Surrogate-model predictions

Compound & Method & Remark & Work of separation W_sep [J/m²] \\
\hline
cubic LaH2(111)/rhombohedral Bi(0001) & estimated r2SCAN+rVV10 & - & 0.89 \\
orthorhombic PtGe2(110)/tetragonal NdOBr(001) & estimated r2SCAN+rVV10 & this method failed a lab check: work of separation & 0.26 \\